Output of a DFT surrogate.

ML-r²SCAN on a learned potential's paths predicts that vacancy-mediated Co self-diffusion in tetragonal Sc₃Zn₃Co₄Pd₂ [P4/nmm] (path: the easiest) has a migration energy ΔE_m of 1.41 eV. ML-r²SCAN on a learned potential's paths gives interstitial Zn (Znᵢ) diffusion in rhombohedral Zr₂Zn₁₆In [R3m] (path: the easiest) a migration energy ΔE_m of 0.17 eV.